Neural-network predictions for known or invented materials (not simulated directly)

crystal & space group & method & phonon-limited resistivity at 300 K [μΩ cm] \\
\hline
Y4Co4CuAu7 & No. 59 & ML-r2SCAN & 35.8 \\